# ML estimates for materials that may not exist (not first-principles results)

At the ML-DFT (r2SCAN) level, AuPdTa in Imm2, No. 44 shows an interband contribution to ε$_{2}$ at 1.5 eV of 21.9.

At the ML-DFT (r2SCAN) level, NaCu4Sn2RhAu2 in P2/c shows an interband contribution to ε$_{2}$ at 1.5 eV of 21.7.

At the ML-DFT (r2SCAN) level, AlWTa in Pnma, No. 62 shows an interband contribution to ε$_{2}$ at 1.5 eV of 28.8.

At the ML-DFT (r2SCAN) level, InAl$_{2}$Ca$_{4}$ in P6$_{3}$/mmc, No. 194 shows an interband contribution to ε$_{2}$ at 1.5 eV of 24.2.

According to ML-DFT (r2SCAN), LaBaSc$_{2}$ in P4/mmm, No. 123 has an interband contribution to ε$_{2}$ at 1.5 eV of 23.4.

According to ML-DFT (r2SCAN), SnCr$_{2}$Nb$_{2}$YC$_{2}$ in C2/m, No. 12 has an interband contribution to ε$_{2}$ at 1.5 eV of 24.9.

At the ML-DFT (r2SCAN) level, PtHo$_{2}$ in Pnma, No. 62 shows an interband contribution to ε$_{2}$ at 1.5 eV of 19.1.

At the ML-DFT (r2SCAN) level, Mg$_{5}$Rh$_{6}$Tl in Cmmm, No. 65 shows an interband contribution to ε$_{2}$ at 1.5 eV of 13.1.

According to ML-DFT (r2SCAN), Zn$_{3}$Cu$_{4}$Hf in R$\bar{3}$m, No. 166 has an interband contribution to ε$_{2}$ at 1.5 eV of 23.1.

According to ML-DFT (r2SCAN), Ti5Ru6Au in Immm has an interband contribution to ε$_{2}$ at 1.5 eV of 27.1.

According to ML-DFT (r2SCAN), Sc2Co2Ga in Immm has an interband contribution to ε$_{2}$ at 1.5 eV of 23.9.

At the ML-DFT (r2SCAN) level, Al$_{8}$IrRh$_{5}$ in F$\bar{4}$3m, No. 216 shows an interband contribution to ε$_{2}$ at 1.5 eV of 20.4.

According to ML-r²SCAN+rVV10, HgSn$_{3}$CdTi$_{4}$Se$_{2}$ in P3m1, No. 156 has an interband contribution to ε$_{2}$ at 1.5 eV of 21.9.

According to ML-DFT (r2SCAN), Sn$_{2}$Ni$_{10}$Sr$_{3}$Ba in C2/m, No. 12 has an interband contribution to ε$_{2}$ at 1.5 eV of 20.9.

According to ML-DFT (r2SCAN), Rh$_{2}$Ni$_{2}$Sr$_{3}$As$_{4}$ in P$\bar{3}$m1, No. 164 has an interband contribution to ε$_{2}$ at 1.5 eV of 10.6.

According to ML-r²SCAN+rVV10, La$_{8}$GeSe$_{7}$ in Fm$\bar{3}$m, No. 225 has an interband contribution to ε$_{2}$ at 1.5 eV of 2.76.

According to ML-DFT (r2SCAN), Pd$_{5}$La$_{2}$P$_{2}$ in P4/mmm, No. 123 has an interband contribution to ε$_{2}$ at 1.5 eV of 24.1.

According to ML-DFT (r2SCAN), RuY$_{2}$B$_{6}$ in Pbam, No. 55 has an interband contribution to ε$_{2}$ at 1.5 eV of 15.2.

At the ML-DFT (r2SCAN) level, Sn$_{3}$Ga$_{3}$Y$_{2}$ in Pmmm, No. 47 shows an interband contribution to ε$_{2}$ at 1.5 eV of 35.3.

At the ML-DFT (r2SCAN) level, Ca6Se2Al in Immm shows an interband contribution to ε$_{2}$ at 1.5 eV of 12.5.

At the ML-DFT (r2SCAN) level, Sn$_{2}$Mg$_{2}$Na in P2$_{1}$/m, No. 11 shows an interband contribution to ε$_{2}$ at 1.5 eV of 15.5.

According to ML-DFT (r2SCAN), Ir$_{14}$Mo$_{3}$Cr$_{2}$Er in Fm$\bar{3}$m, No. 225 has an interband contribution to ε$_{2}$ at 1.5 eV of 45.9.

At the ML-DFT (r2SCAN) level, Sn$_{2}$Ag$_{9}$Mg in R$\bar{3}$m, No. 166 shows an interband contribution to ε$_{2}$ at 1.5 eV of 21.8.

At the ML-DFT (r2SCAN) level, ZnCu$_{3}$Sc$_{2}$ in P$\bar{3}$m1, No. 164 shows an interband contribution to ε$_{2}$ at 1.5 eV of 13.3.

At the ML-DFT (r2SCAN) level, Al$_{8}$ScSr$_{3}$ in R3m, No. 160 shows an interband contribution to ε$_{2}$ at 1.5 eV of 19.9.

At the ML-DFT (r2SCAN) level, KGe4Pd8Rh2Pb in Immm shows an interband contribution to ε$_{2}$ at 1.5 eV of 26.4.

According to ML-DFT (r2SCAN), Ga$_{4}$AuNb$_{3}$ in P4/mmm, No. 123 has an interband contribution to ε$_{2}$ at 1.5 eV of 26.3.

According to ML-DFT (r2SCAN), Ge$_{2}$Ir$_{3}$Al in P4/mmm, No. 123 has an interband contribution to ε$_{2}$ at 1.5 eV of 17.0.

According to ML-DFT (r2SCAN), CuRu$_{2}$Ca$_{5}$ in I4/mcm, No. 140 has an interband contribution to ε$_{2}$ at 1.5 eV of 21.7.

At the ML-r²SCAN+rVV10 level, HgGe$_{2}$Bi$_{2}$ in C2/m, No. 12 shows an interband contribution to ε$_{2}$ at 1.5 eV of 32.8.

According to ML-DFT (r2SCAN), CuMg$_{3}$ in Imm2, No. 44 has an interband contribution to ε$_{2}$ at 1.5 eV of 34.8.

At the ML-r²SCAN+rVV10 level, YBa$_{2}$Ge$_{3}$ in P$\bar{3}$m1, No. 164 shows an interband contribution to ε$_{2}$ at 1.5 eV of 13.6.